Within ML-DFT-r2SCAN, TmRhAl4 (space group Pmma) is found to have a ħω_p of 2.99 eV. Within ML-r2SCAN, from the Fermi surface, LaGaIn (space group I4₁md, tetragonal) is found to have a ⟨ωp⟩ of 3.41 eV. Al₃Zn₇Ga₂ (space group I4/mmm, tetragonal) was studied in ML-DFT-r2SCAN, where its ħω_p equals 8.37 eV. Within ML-r2SCAN+rVV10, La2Bi2Te3Pt3 (space group P2) is found to have a ħω_p of 1.88 eV.